formula, symmetry, functional, square root of the mean-square Fermi velocity [×10⁵ m/s]
cubic Mo₂Ru₆B, "Fm3̄m, cubic", ML-DFT (r2SCAN), 5.2
rhombohedral SrPd₂Ni, "R3̄m, rhombohedral", ML-DFT (r2SCAN), 2.9
rock-salt NpSb, -, ML-r2SCAN+rVV10, 5.0
Y4Sc6V5Co5, P4/mmm, ML-DFT (r2SCAN), 1.6
Mo2VIr, Fm-3m, ML-DFT (r2SCAN), 4.3
orthorhombic CaPdC₂, "Amm2, orthorhombic", ML-DFT (r2SCAN), 3.2
monoclinic CaAu₁₁Al, "C2/m, monoclinic", ML-DFT (r2SCAN), 9
LiGe8MoPt6, Fddd, ML-DFT (r2SCAN), 4.4
monoclinic Gd₂B₅, "C2/c, monoclinic", ML-DFT (r2SCAN), 2.7
tetragonal Ta₂Pt₉Ag, "P4/mmm, tetragonal", ML-DFT (r2SCAN), 3.7
rhombohedral Sc₂MgRh₄Ge, "R3̄m, rhombohedral", ML-DFT (r2SCAN), 5.2
monoclinic Ir₄Nb₃Pd₂, "C2/m, monoclinic", ML-DFT (r2SCAN), 3.8
MnInAl2, I4/mmm, ML-DFT (r2SCAN), 5.2
La4Ti3Au2, P-3m1, ML-DFT (r2SCAN), 2.4
Ac3ScNb8Si24O, R3, ML-DFT (r2SCAN), 3.2
rhombohedral La₂HfGa₉, "R3̄m, rhombohedral", ML-DFT (r2SCAN), 5.6
hexagonal ZrMnAs, "P6̄2m, hexagonal", ML-DFT (r2SCAN), 2.3
rhombohedral BaW₂Rh₉, "R3̄m, rhombohedral", ML-DFT (r2SCAN), 3.0
rhombohedral Ag₂CrTi₃Ge₈, "R3̄m, rhombohedral", ML-DFT (r2SCAN), 3.2
trigonal VAlSb₂, "P3̄m1, trigonal", ML-DFT (r2SCAN), 3.4
MgCo4Au8, P4/m, ML-DFT (r2SCAN), 5.0
tetragonal Ti₅Al₂As, "I4/mcm, tetragonal", ML-DFT (r2SCAN), 1.9
Sr3LaZn4Ge2Ru3, Cmmm, ML-DFT (r2SCAN), 3.6
BaAl4GaSn4Au4, R-3m, ML-DFT (r2SCAN), 7.3